Estimates, from a fitted model

Columns: ML-estimated bandgap [eV]; ML-estimated formation enthalpy [eV/atom]; ML-estimated bulk modulus [GPa]; ML-estimated shear modulus G [GPa]
Cd4As3 (cadmium arsenide): 0.25 -0.11 54 20.3
Y0.4Gd0.6ZnAsO: 1.7 -1.98 85 41.1
NaBi0.95Sb0.05Te2: 0.26 -0.52 29.2 16.0
Ca4As2Se: 1.7 -1.56 47.6 30.8
LiMo2O8Rb3 (P-3m1): 4.6 -2.23 26.2 12.6
TbErS3 (terbium erbium sulfide): 2.3 -2.33 82 37.5
intermetallic TiBiIr: 1.5 -0.58 141 53
AsMgOSm: 2.0 -2.28 85 51